Machine-learning estimates, not calculations

formula, space group, system, method, migration barrier [eV]
HfO2, Pca21, "Fe migration by the interstitial mechanism, polar orthorhombic, charge 0", surrogate HSE06, 1.6
orthorhombic yttrium trifluoride, -, "vacancy-assisted diffusion of substitutional I on F sites, q = +3", ML-estimated HSE06, 1.57